Machine-learning estimates, not calculations

| compound | case | functional | remark | -1/-2 thermodynamic level (from VBM) [eV] |
|---|---|---|---|---|
| ferroelectric orthorhombic HfO2 | nearest-neighbor pair of a Hf atom at an interstitial site and a Sn_Hf substitution | surrogate HSE06 | shallow levels aren't counted | 5.06 |